Estimates for ideal, clean interfaces

compound, theory, work of separation [J/m²]
Pt6Si5 (001) (P2_1/m) on top of Sn (100) (I4_1/amd), ML-predicted r²SCAN+rVV10, 1.98
P63/mmc Er(10-11) on R-3m PtCoO2(11-20), ML-predicted r²SCAN+rVV10, 4.73